Predictions of a model fitted to DFT for real and hypothetical materials (not calculations).

## Sc21Te4Pd36C14 in P-4m2, Pd and Sc on each other's sites, charge: 0
ML-r²SCAN results
formation energy of a close antisite pair: 1.7 eV

## ZrMo2Co2 in P4/mbm, Zr and Mo on each other's sites, charge: 0
ML-r²SCAN results
formation energy of a close antisite pair: 0.6 eV

## La2MnGa in P4/nmm, tetragonal, pair of Ga_La and La_Ga antisite defects, charge: 0
ML-r²SCAN results
formation energy of a close antisite pair: 2.1 eV

## Sc4CaO in C2/c, monoclinic, pair of Ca_Sc and Sc_Ca antisite defects, charge: 0
ML-r²SCAN results
formation energy of a close antisite pair: 0.5 eV

## Tm3Mn8GaO20 in Cm, monoclinic, pair of Tm_O and O_Tm antisite defects, charge: 0
ML-r²SCAN results
formation energy of a close antisite pair: 7.9 eV

## Ac3Ta2In3Cu4O18 in R-3c, Cu and Ta on each other's sites, charge: 0
ML-r²SCAN results
formation energy of a close antisite pair: 1.6 eV

## Mg3TlInSb26 in R3m, rhombohedral, pair of Tl_In and In_Tl antisite defects, charge: 0
ML-r2SCAN+rVV10 results
formation energy of a close antisite pair: 0.1 eV

## Sc3Hf2WOs6 in P-3m1, trigonal, pair of W_Hf and Hf_W antisite defects, charge: 0
ML-r²SCAN results
formation energy of a close antisite pair: 0.5 eV